Provenance: each value below was estimated by a machine-learned model emulating the named method, and none was calculated or measured. Some random noise has been added.

The ML-estimated r2SCAN result for the interface segregation energy (referenced to the dopant inside the semiconductor, negative if the best interface site attracts it) of the Li (bcc)/Ge(001) heterointerface hosting a substitutional Bi atom (remark: an idealized interface) is -1.54 eV.
We report the ML-estimated r2SCAN segregation energy (final minus initial energy as the dopant leaves the semiconductor interior for the best interface site) for F at an interstitial site at the buried interface of VIr-covered Si(001) (remark: an idealized interface) as -1.5 eV.
For a system consisting of an interstitial Ni atom located at the Si(111)/NbGe2 (CrSi2 type) boundary (remark: an idealized interface), the ML-estimated r2SCAN dopant segregation energy is -1.7 eV.
Result for interstitial Mn at the interface of CuAl on Si(111) (remark: an idealized interface), ML-estimated r2SCAN level, segregation energy per atom (most stable interface position minus a position inside the semiconductor): about -2.5 eV.
